Output of a DFT surrogate for materials that may not exist (not simulated directly).

At the ML-DFT (r2SCAN) level, the (0001) facet of rhombohedral Ag1 Ir1 Pt2 (R-3m) shows a work function Φ of 4.66 eV.